# ML estimates for real and hypothetical materials (not first-principles results)

triclinic barium metavanadate [P-1, no. 2]; ML-r2SCAN+U; magnetisation 0.01 T
tetragonal Cs4NaPu3O12 [I4/m, no. 87]; ML-r2SCAN+U; magnetisation 0.13 T
tetragonal Ba4SrFeMo2O12 [P4, no. 75]; ML-r2SCAN+U; magnetisation 0.01 T
NASICON-type divanadium trisulfate; ML-r2SCAN+U; magnetisation 0.21 T
tetragonal Fe4CoB3 [I4/mcm, no. 140]; ML-r2SCAN; magnetisation 1.69 T
tetragonal RbV2O5 [P4/n, no. 85]; ML-r2SCAN+U; magnetisation 0.01 T
CuRh2O3(OH) [P21/m]; ML-r2SCAN; magnetisation 0.01 T
tetragonal Mn2IrAl [I-4m2, no. 119]; ML-r2SCAN; magnetisation 0.02 T